A fitted model's guesses for possibly hypothetical materials (not calculations):

| Crystal | Symmetry | Method | Interband part of Im ε(ω) at a photon energy of 0.75 eV |
|---|---|---|---|
| Y$_2$Rh$_2$Ge | Fdd2, #43 | ML-DFT (r2SCAN) | 44.8 |
| MgTa$_2$Si$_2$ | I4/mmm, #139 | ML-DFT (r2SCAN) | 26.3 |
| BaCaSn4Sb2As4 | Cmc21 | ML-r²SCAN+rVV10 | 8.4 |
| Sr$_{16}$Te$_9$S$_3$ | P6$_3$/mmc, #194 | ML-DFT (r2SCAN) | 10.4 |
| Al2V6O13 | C2/m | ML-r²SCAN+U | 4.82 |
| Ta$_6$CuGe | Pm$\bar{3}$, #200 | ML-DFT (r2SCAN) | 46.8 |
| BaB | P4/mcc, #124 | ML-r²SCAN+rVV10 | 20.8 |
| Zn$_2$Mn$_3$Ru | P6$_3$/mmc, #194 | ML-DFT (r2SCAN) | 52 |
| ZnBSnS$_4$ | Imma, #74 | ML-DFT (r2SCAN) | 1.16 |
| Ti$_4$FeP | P4/mcc, #124 | ML-DFT (r2SCAN) | 55 |
| ZnRuIn | Imma, #74 | ML-DFT (r2SCAN) | 25.3 |
| La$_8$Rh$_5$Ir | R$\bar{3}$m, #166 | ML-DFT (r2SCAN) | 31.5 |
| Ta$_3$IrN$_4$ | C2/m, #12 | ML-DFT (r2SCAN) | 37.7 |
| Ga8ReNiRu9 | Ibam | ML-DFT (r2SCAN) | 41.2 |
| LaHfZn$_4$Pt$_9$ | I4mm, #107 | ML-DFT (r2SCAN) | 43.0 |
| La$_4$ScTe$_5$ | I4/m, #87 | ML-r²SCAN+rVV10 | 6.7 |